Calculated results with some random noise added

Task: estimate the approximate HSE06 result for the nearest-neighbour configuration of a single Be vacancy and the V_Be defect in wurtzite BeO (remark: v_Be–v_Be can rearrange into a lower defect).
Answer: binding energy (positive if they attract) (between neutral defects) 0.76 eV

Q: What does approximate HSE06 give for the C_O-Ca_Ga complex in β-Ga2O3 (remark: the host may rearrange around C_O–Ca_Ga(+3); C_O–Ca_Ga(+3) may not be converged; C_O(+5) may not be converged)?
A: The binding energy at E_F = the host's own trapped hole's level is 0.4 eV.

Q: What does approximate HSE06 give for the nearest-neighbour pair of Ga on the Zr sublattice and substitutional Ga on the Zr site in monoclinic ZrO2?
A: The fixed-charge binding energy (q = -2) is -0.07 eV.

Task: estimate the approximate HSE06 result for a Ge_Al substitution paired with a vacancy on the Al site in wurtzite AlN (remark: v_Al can rearrange into a lower defect).
Answer: binding energy when E_F lies at the valence band's top -0.29 eV

Task: estimate the approximate HSE06 result for a complex of aluminum substituting for gallium and nitrogen at an oxygen site in InGaZnO4 [P2/m] (an ordered alloy) (remark: Al_Ga–N_O(+5) may not be converged; N_O(+5) may not be converged).
Answer: binding energy of the +5 complex -0.11 eV

Q: What does approximate HSE06 give for a complex of a P atom occupying a N site and interstitial Li in wurtzite GaN?
A: The binding energy of the neutral pair is 1.04 eV.

Q: What does approximate HSE06 give for a single C atom replacing Ge directly beside the N-on-Ge substitution in germanium?
A: The binding energy associated with C_Ge(0) + N_Ge(-1) + 2 e⁻ → C_Ge–N_Ge(-3) is 0.16 eV.

Q: What does approximate HSE06 give for Y at a La site paired with Y substituting for La in hexagonal La2O3 [P-3m1]?
A: The binding energy at E_F = the host's own trapped hole's level is 0.13 eV.

Q: What does approximate HSE06 give for Mo on In's site next to N on O's site in bixbyite In2O3?
A: The pair binding energy for a Fermi level at the conduction band's bottom is 1.33 eV.

Q: What does approximate HSE06 give for the nearest-neighbour configuration of one Ti atom in place of a host Hf atom and a single N interstitial in monoclinic HfO2 (remark: Ti_Hf–N_i(-3) can rearrange into a lower defect; Ti_Hf–N_i can rearrange into a lower defect; N_i(-3) can rearrange into a lower defect; the host may rearrange around N_i(-3); N_i can rearrange into a lower defect)?
A: The binding energy (positive if they attract) (Ti_Hf(0) + N_i(-3) → Ti_Hf–N_i(-3)) is 1 eV.

Q: What does approximate HSE06 give for a complex of the As-on-Si substitution and the Si_C substitutional defect at nearest-neighbour separation in 4H-SiC (remark: As_Si–Si_C can rearrange into a lower defect)?
A: The association energy for As_Si(+1) + Si_C(0) + 2 e⁻ → As_Si–Si_C(-1) is 0.09 eV.

Q: What does approximate HSE06 give for the S_O-Na_i pair in α-quartz SiO2 (remark: S_O–Na_i(+3) may not be converged; the host may rearrange around S_O–Na_i(+3); S_O(+2) may not be converged; the host may rearrange around S_O(+2))?
A: The energy gain upon S_O(+2) + Na_i(+1) → S_O–Na_i(+3) is -2.28 eV.

Q: What does approximate HSE06 give for the nearest-neighbour pair of Ta substituting for Hf and substitutional Sr on the Hf site in HfZrO4 [Pc] (an ordered alloy) (remark: the host may rearrange around Sr_Hf–Ta_Hf(+1))?
A: The binding energy (positive if they attract) (Sr_Hf(0) + Ta_Hf(+1) → Sr_Hf–Ta_Hf(+1)) is 0.37 eV.

Q: What does approximate HSE06 give for the C_Si-Zn_Si pair in diamond cubic Si [Fd-3m]?
A: The complex binding energy, C_Si(0) + Zn_Si(-2) → C_Si–Zn_Si(-2) is 0.95 eV.

Task: estimate the approximate HSE06 result for Ge substituting for Al paired with a Zn atom occupying an Al site in α-Al2O3.
Answer: binding energy of the neutral pair 5.83 eV

Task: estimate the approximate HSE06 result for the H interstitial in the first coordination shell of N at a site normally held by O in rutile SnO2 [P42/mnm].
Answer: binding energy (Fermi level at mid-gap) 1.18 eV

Q: What does approximate HSE06 give for Al on Si's site next to a vacancy of O in ZrSiO4 [I41/amd]?
A: The defect-pair binding energy for Al_Si(-1) + v_O(-1) → Al_Si–v_O(-2) is -0.51 eV.